Machine-learning estimates for real and hypothetical materials (not first-principles results).

[ML-r2SCAN+U] cesium uranium fluoride (Cs3UF8) (P63mc): average electron effective mass = 45 mₑ
[ML-r2SCAN+rVV10 with HSE06 band edges] WSeS (tungsten sulfoselenide) (P63mc), manganese substituting for tungsten (remark: further charges may be stable): charge-state transition level (0/1+) referenced to the VBM = 0.18 eV
[ML-r2SCAN+rVV10 on a learned potential's paths] As2Te3 (arsenic tritelluride) (R-3m), migration of the arsenic vacancy, ion charge: 3, path: the easiest: migration barrier = 1.15 eV
[ML-r2SCAN with HSE06's shift] non-crystalline Sr–Bi–Mg–O (20.7 at.% Sr, 19.8 at.% Bi, 4.5 at.% Mg and 55 at.% O) (remark: a learned potential made the glass; this method failed a lab check): predicted Tauc band gap = 3.18 eV
[ML-DFT (r2SCAN)] Ca3Mg2In9 (Immm): incompressibility = 43.9 GPa
[ML-r2SCAN+rVV10] amorphous La82Ba13Ni5 oxide (remark: a learned potential made the glass): volumetric mass density = 6.04 g/cc
[ML-DFT (r2SCAN)] Y3Ga intermetallic (Pm-3m): room-temperature resistivity = 85 μΩ-cm
[ML-DFT (r2SCAN)] MgWPt2 (I4/mmm): predicted band gap = 0.00 eV